* Ca3GaO5 (I4/mcm): ML-r²SCAN predicted energy gap 0.00 eV
* BaCu₂Zn₂As₃ (Cmcm, orthorhombic): ML-r²SCAN predicted energy gap 0.00 eV
* Y₂Ni₄B₂AsP (I4̄m2, tetragonal): ML-r²SCAN predicted energy gap 0.00 eV
* NaY2PtO6 (P21/c): ML-r²SCAN predicted energy gap 0.05 eV